1. La2RhPb4 in P-4m2: ML-r2SCAN+rVV10 shear modulus 22.1 GPa
2. Sc4Hf3O12 in R-3: ML-DFT (r2SCAN) shear modulus 94 GPa
3. AuPSe in Cm: ML-DFT (r2SCAN) shear modulus 18.8 GPa
4. Y5GaBC in I4/mcm: ML-DFT (r2SCAN) shear modulus 50 GPa
5. Ba-Ca-Ti-Rh compound Ba2CaTi4Rh in Pm: ML-DFT (r2SCAN) shear modulus 13.7 GPa
6. barium iron silicide BaFe3Si2 in P63/mmc: ML-DFT (r2SCAN) shear modulus 48.2 GPa
7. Sr-Mg-Ag compound Sr2MgAg6 in P-3m1: ML-DFT (r2SCAN) shear modulus 14.5 GPa
8. Na2InAsW2O10 in P1: ML-r2SCAN+rVV10 shear modulus 36.3 GPa
9. Yb8GdCd7 in Cm: ML-DFT (r2SCAN) shear modulus 20.7 GPa
10. potassium thallium telluride KTlTe in Pnma: ML-r2SCAN+rVV10 shear modulus 7.6 GPa
11. lanthanum platinum zinc antimonide La2Pt4ZnSb3 in P-4m2: ML-DFT (r2SCAN) shear modulus 27.9 GPa
12. potassium bismuth magnesium oxide K3BiMg2O6 in C2/m: ML-DFT (r2SCAN) shear modulus 56 GPa